Hf10P3Pd2Sb2Sn3 (space group Amm2, no. 38) by ML-DFT (r2SCAN) -> hyperbolic window width 0.000 eV
CrCu12Mn2Zn3 (space group Cmmm, no. 65) by ML-DFT (r2SCAN) -> hyperbolic window width 0.000 eV